Machine-learning estimates, not calculations

## MgB2(10-11) grown on Ta(110)
ML-r²SCAN+rVV10 results
work of separation: 3.97 J m⁻²

## ZnSnP2(110) grown on Cs2PtCl6(110)
ML-r²SCAN+rVV10 results
work of separation: 0.27 J m⁻²